Machine-learning estimates, not calculations

ZrSiO4 (I41/amd), Ti migration by the interstitial mechanism, zircon-type, charge +1 by ML-predicted HSE06 => migration barrier 0.68 eV
SiC (F-43m), Nb migration by the vacancy mechanism, 3C, on Si's site, paired with a vacancy of Si, charge +4 by surrogate HSE06 => migration barrier 4.93 eV
zircon-type hafnium silicate (No. 141), migration of the Bi interstitial, -1 charge state by estimated HSE06 => migration barrier 0.56 eV
tetragonal zirconia (No. 137), V_Zr-mediated Ga_Zr diffusion, -5 charge state by ML-estimated r2SCAN => migration barrier 2.59 eV